Estimated by a model fitted to DFT

Crystal	Theory	Remark	Result
Fm-3m gold(100)/P-6m2 niobium nitride (10-12) interface	estimated r2SCAN+rVV10	-	ideal work of separation (W_sep) 3.87 J m-2
R-3m SrNiF₆(11-20)/Pnnm osmium diantimonide (010) interface	estimated r2SCAN+rVV10	-	ideal work of separation (W_sep) 1.73 J m-2
C2/m Ga₄GeO₈(201)/I-42m NiSi₃P₄(100) interface	estimated r2SCAN+rVV10	-	ideal work of separation (W_sep) 0.92 J m-2
Cmcm potassium cuprate(III) (110)/R-3m RbErO₂(10-14) interface	estimated r2SCAN+rVV10	-	ideal work of separation (W_sep) 0.62 J m-2
Pm-3m ScRh₃(100)/F-43m zinc sulfide (100) interface	estimated r2SCAN+rVV10	this method failed a lab check: work of separation	ideal work of separation (W_sep) 2.76 J m-2
Fm-3m palladium(111)/Pm-3m LaMg(111) interface	estimated r2SCAN+rVV10	-	ideal work of separation (W_sep) 3.83 J m-2
I4/m Ti₅Se₄(110)/P6₃/mmc Ru₂B₃(10-12) interface	estimated r2SCAN+rVV10	-	ideal work of separation (W_sep) 2.01 J m-2
Im-3m Fe(110) on P63/mmc InGaO3(11-20)	estimated r2SCAN+rVV10	this method failed a lab check: work of separation	ideal work of separation (W_sep) 2.1 J m-2
Pnma ZrGe(001) on Pbcn W2C(101)	estimated r2SCAN+rVV10	-	ideal work of separation (W_sep) 3.89 J m-2
Fm-3m lithium sulfide (111)/P2₁/c Ag₂SiS₃(10-1) interface	estimated r2SCAN+rVV10	-	ideal work of separation (W_sep) 0.39 J m-2
I4/mmm Rb2HgO2(101) on R-3m KNdS2(10-11)	estimated r2SCAN+rVV10	-	ideal work of separation (W_sep) 0.66 J m-2
Pm-3m Cu3Au(111) on Pm-3m ScPt(110)	estimated r2SCAN+rVV10	-	ideal work of separation (W_sep) 2.9 J m-2
Pm-3m HoTl(110)/Fm-3m copper(111) interface	estimated r2SCAN+rVV10	-	ideal work of separation (W_sep) 2.59 J m-2
Pm-3m ErMg(111)/Fm-3m lithium telluride (111) interface	estimated r2SCAN+rVV10	this method failed a lab check: work of separation	ideal work of separation (W_sep) 0.93 J m-2
copper(001) on a B-ended dimolybdenum boride (001) substrate	estimated r2SCAN+rVV10	this method has passed no lab check, and failed one on pairs that react	separation work 3.6 J m-2
I-42d copper gallium diselenide (110)/Cc gallium(III) selenide (010) interface	estimated r2SCAN+rVV10	-	ideal work of separation (W_sep) 1.14 J m-2
Pm-3m ruthenium aluminide (110)/Fm-3m tin telluride (110) interface	estimated r2SCAN+rVV10	this method failed a lab check: work of separation	ideal work of separation (W_sep) 1.98 J m-2
Pm-3m FeNi3(111) on R-3m Bi2Te3(0001)	estimated r2SCAN+rVV10	this method failed a lab check: work of separation	ideal work of separation (W_sep) 1.45 J m-2
Im-3m tantalum(100)/F-43m boron arsenide (100) interface	estimated r2SCAN+rVV10	this method failed a lab check: work of separation	ideal work of separation (W_sep) 4.55 J m-2
yttrium(0001) on a pentatitanium trisilicide (10−10) substrate	estimated r2SCAN+rVV10	this method has passed no lab check, and failed one on pairs that react	separation work 3.05 J m-2
P6/mmm tantalum diboride (10-11)/Fm-3m niobium nitride (100) interface	estimated r2SCAN+rVV10	-	ideal work of separation (W_sep) 2.38 J m-2
P-3m1 zirconium ditelluride (0001)/Fm-3m LaMg₃(111) interface	estimated r2SCAN+rVV10	-	ideal work of separation (W_sep) 1.37 J m-2
C2/m indium germanate (110)/Pm-3m scandium fluoride (110) interface	estimated r2SCAN+rVV10	-	ideal work of separation (W_sep) 1.2 J m-2
P63/mmc Ru(10-10) on Pnnm PtGe2(101)	estimated r2SCAN+rVV10	-	ideal work of separation (W_sep) 3.68 J m-2